## cubic LiBr (100)/orthorhombic Bi2GeO5 (110) interface, fit 2
ML-r²SCAN+rVV10 results
smallest cross-interface atomic separation: 1.88 angstrom

## Sc2Mn3Mo [P4/mmm]
ML-r2SCAN results
g(E_F): 0.83 per eV per atom

## Sr2CoSbO6 [I4/mmm]
ML-r²SCAN+U shifted to the HSE06 gap results
Abbe number V_d: 10.9

## YNi3Si [P4mm, tetragonal]
ML-r2SCAN results
ε″ (interband, 1.25 eV): 32.2